Surrogate-model predictions

## ferroelectric orthorhombic HfO2, complex of I in place of one O atom and substitutional W on the Hf sublattice
ML-estimated HSE06 results
remark: shallow levels aren't counted
transition level for +3/+2 relative to the VBM: 2.79 eV

## 4H-SiC, one F atom in an interstitial position adjacent to a vacant C site
ML-estimated HSE06 results
remark: shallow levels aren't counted
energy of the +3/+2 transition above the valence band top: 0.43 eV